These notes report only estimates from a machine-learned model of what the named methods would give, not calculations or measurements. Some random noise has been added.

With surrogate r2SCAN, the relaxed work of separation for Nb-ended NbB2(0001) (aluminium diboride structure) coated with Au(111), with C at a coverage of 1/2 ML at the boundary (remark: not checked against measurements) is 2.3 J/m2.
The value we adopt for the surrogate HSE06 neutral-state binding energy of Se on a host lattice site and the Cl_Ge substitutional defect side by side in germanium is 1.7 eV.
For the relaxed interfacial work of separation of the interface between Cu(111) and rutile-type TiO2(110) containing S at 0.21 monolayer coverage (remark: not checked against measurements), surrogate r2SCAN yields 0.4 J/m².
Surrogate HSE06 puts the pair stabilization energy (energy saved by combining two neutral defects into a neutral complex) for a complex of the O_i defect and a single Al interstitial at nearest-neighbour separation in hafnon, HfSiO4 at about 5.8 eV.
We report the surrogate HSE06 neutral-pair binding energy for CdTe with Sb on the Te sublattice sitting right next to the Mn_i defect as about 1.96 eV.
The surrogate HSE06 prediction for the pair binding energy of the Ru_i defect immediately neighbouring S at a site normally held by Si in silicon (remark: all defects neutral) is 1.31 eV.
For an overlayer of Pt(111) on SrF2(110) (fluorite structure) with 2.8 C atoms per square nanometre at the buried interface (remark: this method failed a lab check: a work of adhesion's change between two substrates), the interfacial work of separation expected from surrogate r2SCAN+rVV10 is about 0.6 J/m².
System: an interstitial Co atom in the first coordination shell of S at an interstitial site in silicon (remark: all defects neutral); functional: surrogate HSE06; binding energy: 1.2 eV.
At the surrogate HSE06 level, the pairing energy (isolated neutral defects minus neutral pair, positive if bound) for germanium with Au at a site normally held by Ge sitting right next to Bi at a site normally held by Ge is 1.0 eV.
For the defect binding energy (pair and separate parts all uncharged, positive means bound) of the Mo-on-Si substitution paired with interstitial Hf at nearest-neighbour distance in silicon, surrogate HSE06 yields 2.5 eV.
The entry for interstitial Au located at the SiGe(001)/amorphous Hf0.7Al0.3O1.59N0.18 boundary (remark: an idealized interface; a learned potential made the glass) records the surrogate r2SCAN interfacial dopant segregation energy as -0.5 eV.
System: P at a site normally held by Te and one W atom in place of a host Te atom side by side in monolayer MoTe2; functional: surrogate HSE06; pair stabilization energy (energy saved by combining two neutral defects into a neutral complex): about 1.5 eV.
The value we adopt for the surrogate HSE06 binding energy of an extra O atom between lattice sites immediately neighbouring the Cu-on-Ge substitution in SiGe, ordered as zinc blende (the real alloy is random) (remark: all defects neutral) is 0.7 eV.
Property: relaxed work of separation (cost per unit area of detaching the film, with the impurity on the more favourable face); system: Pt(001) on Fe2P-type Pd2Si(11-21) with Si at 1/4 monolayer coverage trapped beneath the film (remark: this method has passed no lab check, and failed one on pairs that react); surrogate r2SCAN+rVV10 value: about 3.4 J/m2.
